Surrogate-model predictions

bixbyite In2O3, Cd on In's site next to S on O's site by ML-estimated HSE06 (remark: shallow levels aren't counted) → depth of the +5/+3 level below the CBM 1.49 eV
monoclinic ZrO2, Li on the Zr sublattice next to Hf substituting for Zr by ML-estimated HSE06 (remark: shallow levels aren't counted) → transition level below conduction band (-1/-3) 3.5 eV
4H-SiC in P63mc, O at a C site next to Zn on the C site by ML-HSE06 (remark: shallow levels aren't counted) → transition level below conduction band (+2/+1) 2.68 eV
wurtzite ZnO, P on O's site next to interstitial Na by ML-HSE06 (remark: shallow levels aren't counted) → depth of the +1/0 level below the CBM 1.52 eV
zinc-blende GaAs, Cl on As's site next to interstitial Be by ML-estimated HSE06 (remark: shallow levels aren't counted) → +2/0 level below the conduction band minimum 0.39 eV
rutile TiO2, In on Ti's site next to a vacancy of Ti by surrogate HSE06 (remark: shallow levels aren't counted) → depth of the -1/-5 level below the CBM 2.22 eV
zinc-blende GaSb in F-43m, Ge-on-Ga substitution and Ti substituting for Ga on neighbouring sites by ML-estimated HSE06 (remark: shallow levels aren't counted) → CBM-referenced depth of ε(+2/0) 0.01 eV
beta-Ga2O3, complex of a V_Ga vacancy and a F_i interstitial by ML-estimated HSE06 (remark: shallow levels aren't counted) → transition level below conduction band (0/-2) 2.19 eV